Estimates for ideal, clean interfaces

Calculations on the BaPd(010)/MgSe2(100) interface with ML-r2SCAN+rVV10 (remark: this method failed a lab check: work of separation) yield a work of separation of 2.8 J/m².
With ML-r2SCAN+rVV10, we obtain for the ZnCr2O4(100)/tetragonal BaTiO3(100) interface a work of separation of 2 J/m².
Calculations on the Ac(110)/AuSn(10-11) interface with ML-r2SCAN+rVV10 yield a work of separation of 2.5 J/m².
Calculations on the Ag(110)/YB2(10-11) interface with ML-r2SCAN+rVV10 yield a work of separation of 2 J/m².
Calculations on I-42d CuBSe2(103) on P63mc CdS(11-20) with ML-r2SCAN+rVV10 yield a work of separation of 0.7 J/m².
Calculations on Fm-3m Li3Sb(111) on Pnma BaH2(001) with ML-r2SCAN+rVV10 yield a work of separation of 0.8 J/m².
With ML-r2SCAN+rVV10, we obtain for the V5Si3(100)/CdO(100) interface (remark: this method failed a lab check: work of separation) a work of separation of 3.7 J/m².
Calculations on Fd-3m Gd2Ti2O7(100) on Fm-3m Cs2PbCl6(100) with ML-r2SCAN+rVV10 yield a work of separation of 0.8 J/m².
With ML-r2SCAN+rVV10, we obtain for the cubic NbN(100)/CuInS2(110) interface (remark: this method failed a lab check: work of separation) a work of separation of 1.2 J/m².
With ML-r2SCAN+rVV10, we obtain for the Co2Si(100)/Ta5B6(010) interface a work of separation of 6.2 J/m².
With ML-r2SCAN+rVV10, we obtain for P6/mmm YSi2(10-10) on C2/m PaOBr3(10-1) (remark: this method failed a lab check: work of separation) a work of separation of 0.3 J/m².
Calculations on the Fe4N(111)/LaZn5(0001) interface with ML-r2SCAN+rVV10 yield a work of separation of 3.5 J/m².
With ML-r2SCAN+rVV10, we obtain for the Nb3Si2(100)/SrGd2O4(001) interface (remark: this method failed a lab check: work of separation) a work of separation of 2 J/m².
Calculations on the NbB(111)/SnO2(110) interface with ML-r2SCAN+rVV10 (remark: this method failed a lab check: work of separation) yield a work of separation of 2.3 J/m².
With ML-r2SCAN+rVV10, we obtain for the ThNi2(10-11)/YPt2(110) interface a work of separation of 3.4 J/m².
Calculations on the Ir3Si(110)/CuAu3(110) interface with ML-r2SCAN+rVV10 yield a work of separation of 3.6 J/m².